# Predictions of a model fitted to DFT for known or invented materials (not simulated directly)

According to ML-r2SCAN+rVV10, rhombohedral SnGeS₂ in R-3m has a single-crystal elastic constant C13 of 24 GPa.